Estimates for ideal, clean interfaces

Pa(110) on top of AlInN₂(100) [wurtzite (11-20)]
functional: ML-estimated r²SCAN+rVV10
remark: this method failed a lab check: work of separation
work of separation W_sep: 4.07 J/m²

Pmmn TaNi3(100) on Fd-3m LiGa(111)
functional: ML-estimated r²SCAN+rVV10
work of separation W_sep: 2.18 J/m²

Ti₅Si₃(0001) on top of ZrSe₂(0001)
functional: ML-estimated r²SCAN+rVV10
remark: this method failed a lab check: work of separation
work of separation W_sep: 1.8 J/m²

InSb(110) on top of DyNiSb(110)
functional: ML-estimated r²SCAN+rVV10
work of separation W_sep: 1.56 J/m²

PbTe(100) on top of MgBr₂(0001)
functional: ML-estimated r²SCAN+rVV10
work of separation W_sep: 0.21 J/m²

NdTe(100) on top of SrPd₅(0001)
functional: ML-estimated r²SCAN+rVV10
work of separation W_sep: 2.76 J/m²

NiGe(011) on top of NbO(100)
functional: ML-estimated r²SCAN+rVV10
work of separation W_sep: 2.85 J/m²

NdZn(110) on top of Nb₅Se₄(110)
functional: ML-estimated r²SCAN+rVV10
work of separation W_sep: 1.64 J/m²

Ga₄GeO₈(201̄) on top of SnSe(010) [Cmcm]
functional: ML-estimated r²SCAN+rVV10
work of separation W_sep: 0.41 J/m²

tetragonal GeO₂(110) on top of Li₂Se(110)
functional: ML-estimated r²SCAN+rVV10
work of separation W_sep: 1.37 J/m²

Immm Ti3B4(001) on Pmc21 AlGaN2(010) [wurtzite (10-10)]
functional: ML-estimated r²SCAN+rVV10
remark: this method failed a lab check: work of separation
work of separation W_sep: 2.56 J/m²

BaAgP(0001) on top of BaMg₂P₂(0001)
functional: ML-estimated r²SCAN+rVV10
work of separation W_sep: 0.75 J/m²

Ag₄SiO₄(101) on top of BaSe₃(101)
functional: ML-estimated r²SCAN+rVV10
work of separation W_sep: 1.25 J/m²

Fm-3m ThP(100) on Fm-3m Al(100)
functional: ML-estimated r²SCAN+rVV10
work of separation W_sep: 1.41 J/m²

Mg(0001) on top of rhombohedral Ga₂O₃(011̄2)
functional: ML-estimated r²SCAN+rVV10
remark: this method failed a lab check: work of separation
work of separation W_sep: 1.76 J/m²

CoPt(101) on top of rhombohedral GeTe(112̄0)
functional: ML-estimated r²SCAN+rVV10
remark: this method failed a lab check: work of separation
work of separation W_sep: 1.97 J/m²